crystal, functional, remark, density [g/cm³]
"ZrO2-La2O3-TiO2 glass (32.6 mol% TiO2 and 16.3 mol% La2O3, balance ZrO2)", ML-r2SCAN+rVV10, a learned potential made the glass, 5.36
C9Ge20P71 glass, ML-r2SCAN+rVV10, a learned potential made the glass, 3.33
amorphous Y57Ni43 oxide, ML-r2SCAN+rVV10, a learned potential made the glass, 5.38
amorphous Ge78Sc22 oxide, ML-r2SCAN+rVV10, a learned potential made the glass, 4.01
amorphous Mo41Cu35Al24, ML-r2SCAN, a learned potential made the glass, 7.95
non-crystalline Ni18Ta74Ti8, ML-r2SCAN, a learned potential made the glass, 14.66
"HfO2-La2O3-Al2O3 glass (18.9 mol% La2O3 and 6.9 mol% Al2O3, balance HfO2)", ML-r2SCAN+rVV10, a learned potential made the glass, 7.83
amorphous Si62Mo38 oxide, ML-r2SCAN+rVV10, a learned potential made the glass, 3.21
non-crystalline Fe43Mo38Ni19, ML-r2SCAN, a learned potential made the glass, 9.02
non-crystalline Al28Co40Ge7Sb25, ML-r2SCAN+rVV10, a learned potential made the glass, 6.50
As8Ge32Te60 glass, ML-r2SCAN+rVV10, a learned potential made the glass, 5.37
Ga0.84In0.09Zn0.07O1.465 glass, ML-r2SCAN+rVV10, a learned potential made the glass, 5.43
Si0.47Al0.34La0.19OxNy glass (N/(N+O) = 0.37), ML-r2SCAN+rVV10, a learned potential made the glass, 3.78
Ga0.43In0.41Sn0.16O1.58 glass, ML-r2SCAN+rVV10, a learned potential made the glass, 6.23
TiOxNy glass (N/(N+O) = 0.27), ML-r2SCAN+rVV10, a learned potential made the glass, 4.12
amorphous Hf64W18Si9Zr9 oxide, ML-r2SCAN+rVV10, a learned potential made the glass, 7.56
non-crystalline Co72P28, ML-r2SCAN, a learned potential made the glass, 7.81
amorphous Si51Sr28B21 oxynitride with 15% N, ML-r2SCAN+rVV10, a learned potential made the glass, 3.07
non-crystalline B5Co5Ga85P5, ML-r2SCAN, a learned potential made the glass, 5.92
amorphous Al73Si22Hf5 oxide, ML-r2SCAN+rVV10, a learned potential made the glass, 3.36
"HfO2-La2O3-Al2O3-ZrO2 glass (20.6 mol% La2O3, 8.4 mol% Al2O3 and 7.7 mol% ZrO2, balance HfO2)", ML-r2SCAN+rVV10, a learned potential made the glass, 7.42
"Bi2O3-SiO2 glass (44.9 mol% Bi2O3, balance SiO2)", ML-r2SCAN+rVV10, a learned potential made the glass, 6.67
non-crystalline B18Si7Ta75, ML-r2SCAN, a learned potential made the glass, 14.73
non-crystalline Hf39Ni54Si7, ML-r2SCAN, a learned potential made the glass, 11.72
Si0.89Ba0.11OxNy glass (N/(N+O) = 0.5), ML-r2SCAN+rVV10, a learned potential made the glass, 3.12
Zn0.77Ga0.23O1.115 glass, ML-r2SCAN+rVV10, a learned potential made the glass, 5.39
non-crystalline Ag18Ni82, ML-r2SCAN, a learned potential made the glass, 9.49
"In2O3-SnO2-GeO2 glass (30.7 mol% In2O3 and 27.5 mol% GeO2, balance SnO2)", ML-r2SCAN+rVV10, a learned potential made the glass, 6.31
"MgO-Al2O3-TiO2 glass (20.8 mol% TiO2 and 15.6 mol% Al2O3, balance MgO)", ML-r2SCAN+rVV10, a learned potential made the glass, 3.21
Ta0.76Si0.15Hf0.09O2.38 glass, ML-r2SCAN+rVV10, a learned potential made the glass, 6.84
non-crystalline Si22Ti71W7, ML-r2SCAN, a learned potential made the glass, 5.42
"HfO2-WO3 glass (35 mol% WO3, balance HfO2)", ML-r2SCAN+rVV10, a learned potential made the glass, 7.69